{"compound": "ZrCa₂O₄", "space_group": "Pbam, No. 55", "method": "ML-r2SCAN meta-GGA", "εs": 18.9}
{"compound": "YIn₃ on a BAs(001) substrate", "method": "ML-r2SCAN with HSE06 band edges", "remark": "this method failed a lab check", "Schottky barrier height for electrons [eV]": 1.08}
{"compound": "AgCu15Zn8Si8S32", "space_group": "P1", "system": "neutral Zn vacancy, Zn-rich", "method": "ML-r2SCAN+rVV10", "E_f [eV]": 1.41}
{"compound": "Ca6Co(CN2)2N3", "space_group": "P21212", "method": "ML-r2SCAN and PBEsol+U", "εs": 14.5}
{"compound": "cubic ZnS(110)/CdZnTe₂(001) [zincblende (100)] heterojunction", "method": "ML-r2SCAN+rVV10 with HSE06 band edges", "valence band offset Ev(ZnS) − Ev(CdZnTe₂) [eV]": -1.53}
{"compound": "AuCo₅N₈", "space_group": "F4̄3m, No. 216", "method": "ML-r2SCAN meta-GGA", "G [GPa]": 83}
{"compound": "TaMnBaN₃", "space_group": "Pnma, No. 62", "system": "neutral Mn vacancy (VMn), Mn-rich limit", "method": "ML-r2SCAN meta-GGA", "E_f [eV]": 2.34}
{"compound": "AgLa₂O₄ (103) surface", "space_group": "I4/mmm, No. 139", "method": "ML-r2SCAN meta-GGA", "surface energy per unit area [J/m²]": 0.88}